ML-DFT-r2SCAN gives W2Ru3Ge (space group R-3m) a current spin polarization of 5 %.
ML-DFT-r2SCAN predicts that NiRh4Pt5 (space group Pmmm) has a vibrational free energy at 600 K of -170 meV per atom.
ML-DFT-r2SCAN gives orthorhombic strontium manganese antimonide Sr3Mn3Sb (space group Cmcm) a density of states at the Fermi level of 0.468 per eV per atom.
ML-DFT-HSE06 gives tetragonal In3Rh4 intermetallic (space group P42/mnm) a predicted band-gap energy (incl. SOC) of 0.00 eV.